Machine-learning estimates, not calculations

Task: estimate the estimated HSE06 result for a defect pair of a substitutional aluminum impurity and an interstitial cobalt atom in diamond (C) (remark: shallow levels aren't counted).
Answer: (+/0) defect level above the top of the valence band 0.41 eV

Q: What does ML-HSE06 give for C on O's site next to Na on Al's site in θ-Al2O3 in C2/m (remark: shallow levels aren't counted)?
A: The (0/2-) defect level above the top of the valence band is 4.02 eV.

Q: What does ML-estimated HSE06 give for a defect pair of boron incorporated on the yttrium sublattice and an interstitial nitrogen atom in cubic Y2O3 in Ia-3 (remark: shallow levels aren't counted)?
A: The acceptor ionization energy (0/-) is 2.77 eV.

Task: estimate the estimated HSE06 result for a defect pair of boron incorporated on the zinc sublattice and barium incorporated on the indium sublattice in InGaZnO4 in P2/m (ordered arrangement of the alloy atoms) (remark: shallow levels aren't counted).
Answer: (2+/+) defect level above the top of the valence band 0.22 eV

Task: estimate the ML-estimated HSE06 result for a defect pair of an interstitial chromium atom and an interstitial hydrogen atom in monoclinic Ga2O3 (remark: shallow levels aren't counted).
Answer: (2+/+) defect level above the top of the valence band 3.18 eV

Q: What does surrogate HSE06 give for a defect pair of molybdenum incorporated on the aluminum sublattice and titanium incorporated on the aluminum sublattice in wurtzite AlN in P6_3mc (remark: shallow levels aren't counted)?
A: The (-/2-) defect level above the top of the valence band is 5.29 eV.

Q: What does ML-HSE06 give for W on Zr's site next to interstitial N in monoclinic ZrO2 in P21/c (remark: shallow levels aren't counted)?
A: The (2-/3-) defect level above the top of the valence band is 4.96 eV.

Q: What does ML-predicted HSE06 give for a defect pair of tantalum incorporated on the silicon sublattice and tellurium incorporated on the nitrogen sublattice in beta-Si3N4 in P6_3/m (remark: shallow levels aren't counted)?
A: The acceptor ionization energy (0/-) is 4.69 eV.

Task: estimate the ML-estimated HSE06 result for a defect pair of scandium incorporated on the zirconium sublattice and an interstitial iron atom in ordered Hf0.5Zr0.5O2 in Pc (ordered arrangement of the alloy atoms) (remark: shallow levels aren't counted).
Answer: (3+/2+) defect level above the top of the valence band 1.19 eV

Task: estimate the ML-estimated HSE06 result for a defect pair of selenium incorporated on the phosphorus sublattice and tantalum incorporated on the indium sublattice in zinc-blende InP in F-43m (remark: shallow levels aren't counted).
Answer: (2+/+) defect level above the top of the valence band 0.59 eV

Task: estimate the surrogate HSE06 result for a defect pair of germanium incorporated on the gallium sublattice and a gallium self-interstitial in wurtzite GaN in P6_3mc (remark: shallow levels aren't counted).
Answer: (4+/2+) defect level above the top of the valence band 1.35 eV

Task: estimate the ML-HSE06 result for Ge on La's site next to Sr on La's site in rhombohedral LaAlO3 in R-3c (remark: shallow levels aren't counted).
Answer: (+/0) defect level above the top of the valence band 0.33 eV